Estimated by a model fitted to DFT

Calculations on orthorhombic GeS(001) covered by monoclinic Cu2SiS3(010) with ML-predicted r²SCAN+rVV10 yield a W_sep of 0.53 J m⁻².
Calculations on D03 Fe3Si(111) covered by rhombohedral Y2C(0001) with ML-predicted r²SCAN+rVV10 yield a W_sep of 2.78 J m⁻².
Calculations on P6/mmm LaGa2(10-11) on P-6m2 WN(10-10) with ML-predicted r²SCAN+rVV10 yield a W_sep of 1.85 J m⁻².
With ML-predicted r²SCAN+rVV10, we obtain for monoclinic BiSe2(100) covered by tetragonal PrOI(001) a W_sep of 0.27 J m⁻².
Calculations on orthorhombic FeP2(001) covered by cubic K2SiF6(111) with ML-predicted r²SCAN+rVV10 yield a W_sep of 0.47 J m⁻².
Calculations on cubic ZnS(110) covered by cubic Ag2MoO4(110) with ML-predicted r²SCAN+rVV10 yield a W_sep of 0.87 J m⁻².
Calculations on I4/mmm ZrAl3(101) on Pm-3m TbZn(100) with ML-predicted r²SCAN+rVV10 yield a W_sep of 2.7 J m⁻².
With ML-predicted r²SCAN+rVV10, we obtain for R-3 Ba2BiSbO6(01-12) on Pbca PdSe2(001) a W_sep of 0.56 J m⁻².